Values estimated by a neural network for possibly hypothetical materials (not first-principles results)

Q: What does ML-r²SCAN give for Mg4Ge2PdS2O14 in P-1?
A: The m_h* is 11.4 m_e.

Q: What does ML-r²SCAN give for Rb3Zn2Cl2F5 in I4/mmm?
A: The electron effective mass is 0.49 m_e.

Q: What does ML-r²SCAN, quasi-harmonic to first order give for La3YIn6Ge6 in P2/c?
A: The mean linear thermal expansion coefficient at 300 K from r2SCAN is 13.6 ppm/°C.

Q: What does ML-r²SCAN+rVV10 give for C21H17GeO in P21?
A: The m_h* is 8.4 m_e.

Q: What does ML-r²SCAN with HSE06's shift give for a-Al–Si–B–Zn–O (24.5 at.% Al, 6.3 at.% Si, 5.1 at.% B, 3.6 at.% Zn and 60.6 at.% O) (remark: a learned potential made the glass; this method failed a lab check)?
A: The predicted optical band gap (Tauc) is 5.34 eV.

Q: What does ML-r²SCAN+rVV10 give for SrDyCuTe2Se in Cmcm?
A: The compression modulus is 50.4 GPa.

Task: estimate the ML-r²SCAN+rVV10 with HSE06 band edges result for WC(10-10)/Bi2Se3(0001) (remark: this method failed a lab check).
Answer: Φ_Bn -0.36 eV

Q: What does ML-r²SCAN give for SrLaZn15Rh2 in R-3m?
A: The resistivity ρ at 300 K is 42.3 micro-ohm cm.